These calculated values have been blurred a little, so none is exact

Sn at a Hf site paired with a Cu_i interstitial in monoclinic HfO2 was studied in approximate HSE06, where its binding energy (positive if they attract) (Sn_Hf(-2) + Cu_i(+1) → Sn_Hf–Cu_i(-1)) equals 0.89 eV.